# Output of a DFT surrogate for real and hypothetical materials (not calculations)

Q: What does ML-HSE06 give for triclinic ZnIrF6 in P-1, No. 2?
A: The electronic permittivity is 2.7.

Q: What does ML-HSE06 give for orthorhombic SrAl2(P2O7)2 in Ama2, No. 40?
A: The electronic permittivity is 2.5.

Task: estimate the ML-HSE06 result for monoclinic CdTi(PO4)2 in P21/c, No. 14.
Answer: electronic permittivity 3.3

Task: estimate the ML-r2SCAN result for RbNa5CdSe2S2 in R-3c.
Answer: electronic permittivity by r2SCAN 3.8

Task: estimate the ML-r2SCAN result for monoclinic AuSiO3 in P21/c, No. 14.
Answer: electronic permittivity 5.1

Q: What does ML-r2SCAN and r2SCAN+rVV10 give for tetragonal silver tungsten sulfide in I-42m, No. 121?
A: The electronic permittivity is 5.9.

Q: What does ML-r2SCAN give for EuTmCuS3 in Cmcm?
A: The electronic permittivity by r2SCAN is 7.4.

Task: estimate the ML-r2SCAN and r2SCAN+rVV10 result for monoclinic Tl2ZnCd7In14Se32 in P21/m, No. 11.
Answer: electronic permittivity 8